Within ML-r2SCAN with HSE06's shift, amorphous Sn46In28W26 oxide (remark: a learned potential made the glass; this method failed a lab check) is found to have a predicted Tauc gap energy E<sub>T</sub> of 3.45 eV.

amorphous As44Ge28Se28 was studied in ML-r2SCAN with HSE06's shift (remark: a learned potential made the glass; this method failed a lab check), where its predicted Tauc gap energy E<sub>T</sub> equals 0.89 eV.

amorphous Si49Au39Zr12 oxynitride with 93% N was studied in ML-r2SCAN with HSE06's shift (remark: a learned potential made the glass; this method failed a lab check), where its predicted Tauc gap energy E<sub>T</sub> equals 2.85 eV.

melt-quenched amorphous Ga<sub>0.38</sub>Ge<sub>0.26</sub>In<sub>0.23</sub>Zn<sub>0.13</sub>O<sub>1.565</sub> was studied in ML-r2SCAN with HSE06's shift (remark: a learned potential made the glass; this method failed a lab check), where its predicted Tauc gap energy E<sub>T</sub> equals 2.96 eV.

melt-quenched amorphous As<sub>25</sub>Ge<sub>63</sub>Nb<sub>12</sub> was studied in ML-r2SCAN with HSE06's shift (remark: a learned potential made the glass; this method failed a lab check), where its predicted Tauc gap energy E<sub>T</sub> equals 0.83 eV.

Within ML-r2SCAN with HSE06's shift, amorphous Ti81B16Ge3 oxide (remark: a learned potential made the glass; this method failed a lab check) is found to have a predicted Tauc gap energy E<sub>T</sub> of 4.04 eV.

Within ML-r2SCAN with HSE06's shift, amorphous Al49Y45Ta6 oxide (remark: a learned potential made the glass; this method failed a lab check) is found to have a predicted Tauc gap energy E<sub>T</sub> of 5.48 eV.

Within ML-r2SCAN with HSE06's shift, melt-quenched amorphous Si<sub>0.41</sub>Zn<sub>0.31</sub>Sn<sub>0.28</sub>O<sub>1.69</sub> (remark: a learned potential made the glass; this method failed a lab check) is found to have a predicted Tauc gap energy E<sub>T</sub> of 3.46 eV.

Within ML-r2SCAN with HSE06's shift, melt-quenched amorphous Hf<sub>0.72</sub>Al<sub>0.24</sub>Sr<sub>0.04</sub>O<sub>1.84</sub> (remark: a learned potential made the glass; this method failed a lab check) is found to have a predicted Tauc gap energy E<sub>T</sub> of 5.60 eV.

melt-quenched amorphous Hf<sub>0.38</sub>Si<sub>0.25</sub>La<sub>0.23</sub>Ti<sub>0.14</sub>O<sub>1.885</sub> was studied in ML-r2SCAN with HSE06's shift (remark: a learned potential made the glass; this method failed a lab check), where its predicted Tauc gap energy E<sub>T</sub> equals 4.55 eV.

amorphous Ca64Si36 oxide was studied in ML-r2SCAN with HSE06's shift (remark: a learned potential made the glass; this method failed a lab check), where its predicted Tauc gap energy E<sub>T</sub> equals 5.79 eV.

melt-quenched amorphous Si<sub>0.52</sub>Y<sub>0.3</sub>Al<sub>0.18</sub>O<sub>1.76</sub> was studied in ML-r2SCAN with HSE06's shift (remark: a learned potential made the glass; this method failed a lab check), where its predicted Tauc gap energy E<sub>T</sub> equals 6.45 eV.

melt-quenched amorphous Ge<sub>12</sub>S<sub>26</sub>Te<sub>62</sub> was studied in ML-r2SCAN with HSE06's shift (remark: a learned potential made the glass; this method failed a lab check), where its predicted Tauc gap energy E<sub>T</sub> equals 0.70 eV.

Within ML-r2SCAN with HSE06's shift, melt-quenched amorphous La<sub>0.48</sub>Zr<sub>0.44</sub>Nb<sub>0.08</sub>O<sub>1.8</sub> (remark: a learned potential made the glass; this method failed a lab check) is found to have a predicted Tauc gap energy E<sub>T</sub> of 4.84 eV.

Within ML-r2SCAN with HSE06's shift, melt-quenched amorphous Al<sub>0.52</sub>Si<sub>0.42</sub>K<sub>0.06</sub>O<sub>1.65</sub> (remark: a learned potential made the glass; this method failed a lab check) is found to have a predicted Tauc gap energy E<sub>T</sub> of 6.18 eV.

Within ML-r2SCAN with HSE06's shift, melt-quenched amorphous Al<sub>0.91</sub>Zr<sub>0.09</sub>O<sub>1.545</sub> (remark: a learned potential made the glass; this method failed a lab check) is found to have a predicted Tauc gap energy E<sub>T</sub> of 5.67 eV.